Surrogate-model predictions

We ran surrogate HSE06 on the iron-carbon pair (Fe$_\text{Al}$–C$_\text{Al}$) in corundum (Al$_{2}$O$_{3}$) and found that its complex binding energy for neutral defects (positive if bound) is 1.79 eV. When the chromium-zirconium pair (Cr$_\text{i}$–Zr$_\text{Hf}$) in m-HfO$_{2}$ is calculated with surrogate HSE06, the complex binding energy for (Zr$_\text{Hf}$-Cr$_\text{i}$)$^{2+}$ from Zr$_\text{Hf}^{0}$ + Cr$_\text{i}^{2+}$ (positive if bound) is 0.06 eV.